Neural-network predictions.

With ML-r2SCAN+rVV10, we obtain for Pt3H9IN6O (P-1, #2) an effective mass of holes of 2.1 m_0. Calculations on NaAsSn2S5 (P-31m, #162) with ML-r²SCAN yield an effective mass of holes of 0.7 m_0. Calculations on CdZn3Te4 (P-43m, #215) with ML-r²SCAN yield an effective mass of holes of 0.5 m_0. Calculations on BiCrO4Cl (C2/m, #12) with ML-r²SCAN yield an effective mass of holes of 2.2 m_0.